All results below come from a machine-learned surrogate that estimates what the named method would give; none is a calculation or measurement. Some random noise has been added.

For C on the Si sublattice at the interface of a-TiO2 on Si(001) (remark: an idealized interface; a learned potential made the glass), the interfacial segregation energy (energy at the preferred interface site, taking the semiconductor interior as zero) at the surrogate DFT (r2SCAN) level of theory is about -1.1 eV.
Next is the Pd interstitial at the interface of Ge(110) with an overlayer of V3Ge (relaxed from COD 1538974) (remark: an idealized interface), where surrogate DFT (r2SCAN) puts the interfacial segregation energy (energy at the preferred interface site, taking the semiconductor interior as zero) at -1.90 eV.
What does surrogate DFT (r2SCAN) give for the relaxed separation work of the interface between Na(110) and N-terminated ε-TaN-type TaN(11-21) containing B at 9.5 atoms per nm² (remark: not checked against measurements)? about 1.55 J m-2.
Checked the surrogate hybrid DFT (HSE06) incremental interstitial binding energy for one Cu atom in an interstitial position attached to a monovacancy with two S substituted in its first shell in diamond cubic Si (Fd-3m) (remark: all defects neutral) and got about 2.4 eV.
In this work, the dopant segregation energy (best interface site relative to the semiconductor interior, negative if the interface is preferred) for the a-Dy0.6Hf0.4O1.7/SiGe3(001) interface with a substitutional Bi atom (remark: an idealized interface; a learned potential made the glass) at the surrogate DFT (r2SCAN) level is about -3.5 eV.
The entry for an overlayer of Cr(110) on N-terminated ε-TaN-type TaN(11-21) with O impurities at 8.6e14 cm⁻² at the buried interface (remark: not checked against measurements) records the surrogate DFT (r2SCAN) interfacial work of separation (both surfaces relaxed, impurity retained by the one that binds it more strongly) as 1.7 J m-2.
Based on surrogate hybrid DFT (HSE06), the binding energy E$_b$ (> 0 is attractive) for neutral defects for a pair made of a Cu interstitial defect and a S interstitial defect in diamond cubic Si is estimated at 1.0 eV.
Question: For a Se(S)-Zn(i) pair in 2H-WS2 (P63/mmc), what is the binding energy Eb for neutral defects (positive = bound) in surrogate hybrid DFT (HSE06)? Answer: 0.5 eV.
The pair binding energy (neutral pair from neutral constituents, positive = bound) obtained with surrogate hybrid DFT (HSE06) for interstitial O complexed with interstitial Mo in beta-gallium oxide is 3.9 eV.
Next is Y on Si's site next to interstitial Ru in zinc-blende SiGe (F-43m, an ordered alloy), where surrogate hybrid DFT (HSE06) puts the binding energy (neutral defects, isolated defects minus complex) at about 1.9 eV.
Applied to the Ti3Rh5/Si(111) interface with Hf at an interstitial site (remark: an idealized interface), surrogate DFT (r2SCAN) gives the segregation energy (minimum dopant energy over interface sites minus its energy within the semiconductor) as -3.6 eV.
The surrogate DFT (r2SCAN) functional places the segregation energy per dopant atom for the Al interstitial at the plane of contact between PtGe and Si(001) (remark: an idealized interface) at -2.6 eV.
